At the ML-r²SCAN+rVV10 level, aluminum hafnium tungsten oxide glass (Hf/(Al+Hf+W) = 0.15, W/(Al+Hf+W) = 0.09) (remark: a learned potential made the glass) shows an E_form of -3.17 eV/atom. According to ML-r²SCAN+rVV10, TaZrTiOx glass (Ta:Zr:Ti = 67:18:15) (remark: a learned potential made the glass) has an E_form of -3.17 eV/atom. At the ML-r²SCAN+rVV10 level, barium lanthanum oxide glass (La/(Ba+La) = 0.1) (remark: a learned potential made the glass) shows an E_form of -2.84 eV/atom. According to ML-r²SCAN+rVV10, amorphous B50Ti23Ta15Mg12 oxide (remark: a learned potential made the glass) has an E_form of -2.84 eV/atom. At the ML-r²SCAN+rVV10 level, Ga–P glass (6 at.% Ga and 94 at.% P, ρ = 2.344 g/cm³) (remark: a learned potential made the glass) shows an E_form of 0.13 eV/atom. According to ML-r²SCAN+rVV10, amorphous La69Al31 oxide (remark: a learned potential made the glass) has an E_form of -3.58 eV/atom. At the ML-r²SCAN+rVV10 level, amorphous Sb75Hf16P9 oxide (remark: a learned potential made the glass) shows an E_form of -1.85 eV/atom. According to ML-r²SCAN+rVV10, HfTaOx glass (Hf:Ta = 58:42) (remark: a learned potential made the glass) has an E_form of -3.42 eV/atom. At the ML-r²SCAN+rVV10 level, SnAlInOx glass (Sn:Al:In = 71:23:6) (remark: a learned potential made the glass) shows an E_form of -2.03 eV/atom. At the ML-r²SCAN+rVV10 level, amorphous In75Sn16Zr9 oxide (remark: a learned potential made the glass) shows an E_form of -1.96 eV/atom. At the ML-r²SCAN+rVV10 level, Ba–Ga–Te–Se glass (23 at.% Ba, 19 at.% Ga, 38 at.% Te and 20 at.% Se) (remark: a learned potential made the glass) shows an E_form of -0.87 eV/atom. According to ML-r²SCAN+rVV10, Ge–Si–Te–Se glass (18 at.% Ge, 14 at.% Si, 60 at.% Te and 8 at.% Se) (remark: a learned potential made the glass) has an E_form of 0.00 eV/atom. According to ML-r²SCAN+rVV10, zinc tantalum oxide glass (Ta/(Zn+Ta) = 0.18) (remark: a learned potential made the glass) has an E_form of -1.97 eV/atom. According to ML-r²SCAN+rVV10, Ge–Sb–Te–S glass (36 at.% Ge, 18 at.% Sb, 34 at.% Te and 12 at.% S) (remark: a learned potential made the glass) has an E_form of 0.02 eV/atom. At the ML-r²SCAN+rVV10 level, amorphous As35Ge28Se37 (remark: a learned potential made the glass) shows an E_form of -0.05 eV/atom. At the ML-r²SCAN+rVV10 level, Si–Se glass (66 at.% Si and 34 at.% Se) (remark: a learned potential made the glass) shows an E_form of -0.09 eV/atom.